Machine-learning estimates, not calculations

2H-WS2 (space group P63/mmc), B on W's site next to Si on W's site / surrogate HSE06 / binding energy (positive if they attract) (Fermi level at the conduction band's bottom) -1.44 eV
4H-SiC, Na(i)–Bi(C) complex / ML-HSE06 / binding energy (positive if they attract) (between neutral defects) 1.56 eV
monoclinic HfO2, Cu(i)–Al(Hf) complex / ML-estimated HSE06 / binding energy (positive if they attract) (between neutral defects) 5.22 eV
In2O3 (space group Ia-3, no. 206), migration of the Ni interstitial, bixbyite, neutral / ML-HSE06 / migration barrier 1.02 eV
wurtzite AlN, N(i)–Fe(Al) complex / surrogate HSE06 / binding energy (positive if they attract) (Fe_Al(0) + N_i(+1) → Fe_Al–N_i(+1)) 0.63 eV
theta-Al2O3, Zr(Al)–Ti(Al) complex / ML-predicted HSE06 / binding energy (positive if they attract) (Ti_Al(-1) + Zr_Al(-1) → Ti_Al–Zr_Al(-2)) 0.33 eV
Si2N2O (space group Cmc2_1, no. 36), migration of the Ti interstitial, orthorhombic, neutral / ML-estimated r2SCAN / migration barrier 0.84 eV
ZrHfO4 (space group Pc, no. 7), Ta(Hf)–Ca(Zr) complex, an ordered alloy / ML-estimated HSE06 (remark: shallow levels aren't counted) / transition level above valence band (-1/-2) 4.96 eV
wurtzite ZnO, Fe(Zn)–Cl(O) complex / surrogate HSE06 / binding energy (positive if they attract) (Cl_O(+1) + Fe_Zn(+1) → Cl_O–Fe_Zn(+2)) -0.69 eV
rutile TiO2 (space group P4_2/mnm, no. 136), W(Ti)–Sn(Ti) complex / ML-HSE06 / binding energy (positive if they attract) (between neutral defects) -0.04 eV
cubic Y2O3, S(O)–N(O) complex / surrogate HSE06 (remark: shallow levels aren't counted) / transition level above valence band (+3/+1) 1.83 eV
zinc-blende GaP (space group F-43m), In on Ga's site next to interstitial H / ML-predicted HSE06 / binding energy (positive if they attract) (In_Ga(0) + H_i(-1) → In_Ga–H_i(-1)) 0.09 eV